Machine-learning estimates, not calculations

crystal, symmetry, system, theory, result
BeO, P63mc, "As on interstitial sites carrying total charge 0, wurtzite", estimated r2SCAN, rate-limiting migration barrier 1.21 eV
Ge, Fd-3m, "+1 state of Au on interstitial sites, diamond-cubic", ML-predicted r2SCAN, energy barrier for diffusion (excluding formation) 0.17 eV
Pt, -, "Sr_Pt-V_Pt pair, fcc", surrogate r2SCAN, diffusion barrier 1.74 eV
YF3, Pnma, "migration of interstitial Zr, orthorhombic, charge +2", estimated r2SCAN, migration enthalpy 1.7 eV
TiC, Fm-3m, "Ca substituting Ti and migrating via a Ti vacancy, rock-salt", ML-predicted r2SCAN, long-range migration barrier 4.71 eV
ZnSe, F-43m, "Ta substituting Zn and migrating via a Zn vacancy [-1], zinc-blende", estimated HSE06, hopping barrier for long-range diffusion 1.69 eV
bcc W, -, S_W + V_W complex, estimated r2SCAN, activation energy for migration 1.93 eV
bixbyite In2O3, -, "interstitially diffusing Fe, q = +1", ML-estimated r2SCAN, migration energy 0.72 eV
rhombohedral YOF, -, +4 state of Ti atom at an interstitial site, surrogate HSE06, migration energy 2.15 eV
Au, Fm-3m, "interstitially diffusing F, fcc", ML-estimated r2SCAN, energy barrier for diffusion (excluding formation) 0.41 eV
SiC, -, "Sn(i) with charge +4, 4H", ML-estimated r2SCAN, migration enthalpy 3.15 eV
ZrO2, P21/c, "Fe migration by the vacancy mechanism, monoclinic, on Zr's site, paired with a vacancy of Zr, charge -5", ML-estimated HSE06, kinetic barrier to long-range diffusion 2.28 eV